Approximate values from a learned model for possibly hypothetical materials (not simulated directly)

When the junction between In0.3125Al0.6875N and In0.125Ga0.875N, pseudomorphic on In0.1875Al0.8125N(10−10) is calculated with ML-HSE06 + SOC (remark: this method failed a lab check), the ΔE_v (first layer relative to the second layer) is -0.19 eV.
We ran ML-HSE06 + SOC on ZnSe0.375Te0.625/In0.25Al0.75As0.625P0.375 on Al0.625Ga0.375As0.1875Sb0.8125(001) (remark: this method failed a lab check) and found that its ΔE_v (first layer relative to the second layer) is 0.01 eV.
When the junction between Si0.1875Ge0.8125 and Si0.21875Ge0.65625Sn0.125, pseudomorphic on Si(001) is calculated with ML-HSE06 + SOC (remark: this method failed a lab check), the ΔE_v (first layer relative to the second layer) is -0.25 eV.
We ran ML-HSE06 + SOC on InAs/Al0.4375Ga0.5625As0.625P0.375 on InP(001) (remark: this method failed a lab check) and found that its ΔE_v (first layer relative to the second layer) is 0.29 eV.
When In0.6875Ga0.3125Sb/In0.5Al0.5Sb on GaSb(001) is calculated with ML-HSE06 + SOC (remark: this method failed a lab check), the ΔE_v (first layer relative to the second layer) is 0.28 eV.
We ran ML-HSE06 + SOC on the junction between Hg0.5Cd0.5Te and Hg0.625Cd0.375Te, pseudomorphic on CdTe(001) (remark: this method failed a lab check) and found that its ΔE_v (first layer relative to the second layer) is -0.06 eV.
When the junction between CdS0.3125Se0.6875 and CdSe, pseudomorphic on GaSb(110) is calculated with ML-HSE06 + SOC (remark: this method failed a lab check), the ΔE_v (first layer relative to the second layer) is -0.11 eV.
When the junction between In0.75Ga0.25As and GaP0.6875Sb0.3125, pseudomorphic on GaAs(110) is calculated with ML-HSE06 + SOC (remark: this method failed a lab check), the ΔE_v (first layer relative to the second layer) is 0.17 eV.